Surrogate-model predictions

SiC [P63mc], W atom at an interstitial site [+1], 4H by ML-r2SCAN -> migration energy 2.4 eV
wurtzite AlN, mobile interstitial As in the +3 charge state by surrogate r2SCAN -> activation energy for migration 1.63 eV
Al2O3 [R-3c], substitutional Zn on the Al sublattice diffusing with a Al vacancy in charge state -3, corundum by ML-estimated r2SCAN -> hopping barrier for long-range diffusion 2.45 eV
CoSi2 [Fm-3m], Ga hopping via vacancies, fluorite-type, on Si's site, paired with a vacancy of Si by ML-estimated r2SCAN -> migration barrier 1.92 eV